Wherever a method is named below, the value is a machine-learned estimate of what it would give, not a calculation or measurement. Some random noise has been added.

Result for interstitial C next to Na on a lattice site in Si, ML-HSE06 level, association energy (neutral pair from neutral constituents, isolated defects minus complex): about 3.5 eV.
Modelling the S2Zn2V complex in α-Ge (remark: all defects neutral) with ML-HSE06, one finds that the cumulative binding energy is 6.2 eV.
ML-HSE06 | interstitial Ag next to interstitial C in zinc-blende SiGe (F-43m, an ordered alloy) | binding energy (positive if they attract) (between neutral defects) | 0.8 eV
Using ML-r²SCAN, we find that the interfacial segregation energy (energy at the preferred interface site, taking the semiconductor interior as zero) for the V<sub>2</sub>Ga<sub>5</sub>/SiGe (001) interface with the Co interstitial (remark: an idealized interface) is about -1.52 eV.
Note on the V_Si–Ptᵢ center in HfSiO₄ (I4₁/amd): binding energy (positive if they attract) (between neutral defects) with ML-HSE06 is 9.8 eV.
The ML-HSE06 prediction for the pairwise binding energy of the S adatom directly beside the Ta adatom in molybdenum diselenide monolayer (remark: all defects neutral) is about 2.31 eV.
For the association energy (isolated defects minus complex) for neutral defects of a substitutional hafnium impurity at the gallium site adjacent to a substitutional beryllium impurity at the indium site (Hf$_{Ga}$–Be$_{In}$) in CuAu-I ordered In$_{0.5}$Ga$_{0.5}$As (ordered alloy), ML-HSE06 yields 0.75 eV.
When lead (001)/Ti-terminated 211 MAX-structured Ti<sub>2</sub>AlC (0001) with 0.62 ML of C between film and substrate (remark: not checked against measurements) is treated with ML-r²SCAN, the work of separation is 1.65 J/m2.
When the Sc-N pair (Sc_{i}–N_{i}) in diamond cubic silicon is treated with ML-HSE06, the pair binding energy for neutral defects (positive means attraction) is 2.5 eV.
Property: binding energy (positive if they attract) (between neutral defects); system: the aluminum-beryllium pair (Al_i–Be_Ge) in zinc-blende Si0.5Ge0.5 (ordered alloy structure); ML-HSE06 value: 2.45 eV.
Note that the ML-HSE06 pair binding energy (energy of the isolated neutral defects minus that of the neutral pair) for Ag occupying one W site immediately neighbouring the V_Se defect in tungsten diselenide monolayer is 1.32 eV.
What does ML-r²SCAN give for the energy of segregation (dopant at the optimal interface site minus dopant in the semiconductor) of gadolinium monosilicide on silicon (110) with an extra Cl atom between lattice sites at the interface (remark: an idealized interface)? about -6.1 eV.
For the Cd(Al)-H(i) complex in AlN, we find the ML-HSE06 binding energy (positive if they attract) (between neutral defects) to be 4.6 eV.
The work of separation (relaxed separated slabs minus the joined interface, per unit area, with the impurity on its preferred side) obtained with ML-r2SCAN+rVV10 for B-terminated CuAl2-structured ditungsten boride (001) covered first with S at 1/3 monolayer coverage and then with tungsten (110) (remark: this method has passed no lab check, and failed one on pairs that react) is 1.2 J/m2.
Based on ML-r²SCAN, the energy of segregation (dopant at the optimal interface site minus dopant in the semiconductor) for an extra Sc atom between lattice sites at the buried interface of lanthanum hexaboride (relaxed from COD 2104747)-covered silicon (111) (remark: an idealized interface) is estimated at -1.7 eV.
